Co1 Ge2 Ta1 (space group P4/nmm); ML-DFT-PBEsol; ΔE$_f$ -0.31 eV atom⁻¹
I-4 Ni3P(110) on Fm-3m NbN(100); ML-r²SCAN+rVV10 (remark: this method failed a lab check); work per unit area to separate the interface into two free surfaces 2.30 J/m2